Surrogate-model predictions

ML-HSE06 run on zinc-blende GaAs, Ca on Ga's site next to P on Ga's site finished: complex binding energy for total charge +1 = 0.8 eV
ML-estimated HSE06 run on zincite (ZnO), 1NN complex of the Be interstitial with one La atom in place of a host Zn atom finished: binding energy (positive if they attract) (between neutral defects) = -0.4 eV
ML-HSE06 run on quartz-type GeO2, Sn_Ge substitutional defect and substitutional C on the Ge site side by side finished: charge-conserving binding energy for C_Ge(+1) + Sn_Ge(0) → C_Ge–Sn_Ge(+1) = 0.44 eV
ML-predicted HSE06 run on monoclinic ZrO2, nearest-neighbor pair of a Si_O substitution and O at a Zr site finished: fixed-charge binding energy for O_Zr(0) + Si_O(+2) → O_Zr–Si_O(+2) = 5.52 eV
estimated HSE06 run on diamond-cubic Ge (space group Fd-3m), C occupying one Ge site immediately neighbouring substitutional Zn on the Ge site finished: complex binding energy with E_F at the valence band's top = 0.4 eV
ML-predicted HSE06 run on tetragonal SrTiO3, P on Sr's site next to Sc on Ti's site finished: Fermi-level-dependent binding energy at the host's own trapped hole's level = 0.27 eV
ML-HSE06 run on rutile SnO2, Be on the Sn site paired with a Si_Sn substitution finished: binding energy associated with Be_Sn(0) + Si_Sn(0) → Be_Sn–Si_Sn(0) = 0.86 eV
estimated HSE06 run on wurtzite AlN (space group P63mc), In on the Al sublattice immediately neighbouring a single N interstitial finished: binding energy (positive if they attract) (In_Al(0) + N_i(-1) → In_Al–N_i(-1)) = -0.08 eV
ML-predicted HSE06 run on bixbyite In2O3, Si on the In sublattice with Sc substituting for In as its nearest neighbour finished: neutral binding energy = 0.16 eV
ML-estimated HSE06 run on β-Ga2O3, Cl on O's site next to interstitial C finished: equilibrium binding energy at the host's own trapped hole's level = -1 eV
ML-HSE06 run on rhombohedral LaAlO3, nearest-neighbor pair of titanium at a lanthanum site and nickel at an aluminum site finished: binding energy for Ni_Al(0) + Ti_La(+1) → Ni_Al–Ti_La(+1) = 0.33 eV
ML-estimated HSE06 run on hexagonal La2O3, substitutional Cu on the La sublattice paired with a F_i interstitial finished: neutral complex dissociation energy = 1.01 eV
ML-HSE06 run on HfZrO4 (space group Pc), B_Hf-C_O complex, an ordered alloy finished: binding energy when E_F lies at the conduction band's bottom = -0.09 eV
ML-predicted HSE06 run on zinc-blende ZnS (space group F-43m), nearest-neighbour configuration of Mg on the Zn sublattice and one K atom in an interstitial position finished: binding energy when E_F lies at mid-gap = 0.15 eV
ML-estimated HSE06 run on monoclinic HfO2 (space group P21/c), 1NN complex of the As_O substitutional defect with a single In atom replacing Hf finished: reaction energy gain for As_O(-1) + In_Hf(-1) → As_O–In_Hf(-2) = 0.17 eV
surrogate HSE06 run on anatase TiO2 (space group I41/amd), C interstitial next to a vacancy left by a missing Ti atom finished: binding energy (positive if they attract) (v_Ti(0) + C_i(+4) → v_Ti–C_i(+4)) = 1.89 eV
ML-predicted HSE06 hybrid DFT run on β-silicon nitride, pair made of hafnium replacing silicon and an interstitial vanadium atom finished: complex binding energy (positive means attraction) for (Hf_Si–vanadiumᵢ)× from Hf_Si× + vanadiumᵢ× = 0.94 eV
estimated HSE06 run on rock-salt MgO, B on Mg's site next to Zn on Mg's site finished: reaction energy gain for B_Mg(+1) + Zn_Mg(+1) → B_Mg–Zn_Mg(+2) = 0.35 eV
ML-HSE06 run on 3C-SiC, complex of F substituting for C and N replacing a C atom finished: binding energy (positive if they attract) (F_C(+1) + N_C(+1) + e⁻ → F_C–N_C(+1)) = 0.01 eV
ML-predicted HSE06 run on wurtzite GaN (space group P63mc), complex of La at a site normally held by Ga and F occupying one N site at nearest-neighbour separation finished: binding energy (positive if they attract) (Fermi level at the valence band's top) = 0.55 eV
ML-predicted HSE06 run on tungstenite (WS2) (space group P63/mmc), Hf on W's site next to Nb on W's site finished: energy lowering upon pairing, Hf_W(-2) + Nb_W(-1) → Hf_W–Nb_W(-3) = -1.11 eV
ML-HSE06 run on bulk 2H-WSe2, nearest-neighbour configuration of the V_Se defect and As occupying one W site finished: association energy for As_W(+1) + v_Se(0) → As_W–v_Se(+1) = 0.55 eV
surrogate HSE06 run on cubic Sc2O3, 1NN complex of the Al-on-Sc substitution with substitutional I on the O site finished: fixed-charge binding energy (q = +3) = 1.34 eV
estimated HSE06 run on alpha-Al2O3, substitutional Cl on the O site next to the Fe-on-Al substitution finished: equilibrium binding energy at mid-gap = 0.84 eV
ML-predicted HSE06 run on h-BN (space group P63/mmc), Zn substituting for B paired with interstitial Cl finished: binding energy for E_F pinned at mid-gap = 2.03 eV
ML-estimated HSE06 run on zircon-type ZrSiO4, Ga on Si's site next to Na on Zr's site finished: binding energy (positive if they attract) (Ga_Si(+1) + Na_Zr(+1) → Ga_Si–Na_Zr(+2)) = 0.37 eV
surrogate HSE06 run on crystalline InGaZnO4, with Ga and Zn ordered in rows, Re on In's site next to interstitial N finished: binding energy (positive if they attract) (Re_In(+3) + N_i(0) → Re_In–N_i(+3)) = 1.33 eV
estimated HSE06 run on diamond cubic Si (space group Fd-3m), nearest-neighbor pair of an extra, interstitial copper atom and a silver atom occupying a silicon site finished: binding energy (positive if they attract) (Fermi level at the valence band's top) = 0.45 eV
surrogate HSE06 run on hafnon, HfSiO4, I_O-V_Hf pair finished: binding energy of the complex formed via I_O(+1) + v_Hf(-2) → I_O–v_Hf(-1) = 4.92 eV
ML-HSE06 run on zinc-blende SiGe, Sb at a Ge site next to a Co_i interstitial, an ordered alloy finished: reaction energy gain for Sb_Ge(+1) + Co_i(0) + e⁻ → Sb_Ge–Co_i(0) = 0.17 eV
ML-estimated HSE06 run on cubic Y2O3, nearest-neighbor pair of a cobalt interstitial and an extra, interstitial beryllium atom finished: pair binding energy (Be_i(+2) + Co_i(0) → Be_i–Co_i(+2)) = 0.2 eV
estimated HSE06 run on 2H-MoS2 (space group P63/mmc), As on Mo's site next to W on Mo's site finished: binding energy (positive if they attract) (Fermi level at the valence band's top) = -0.14 eV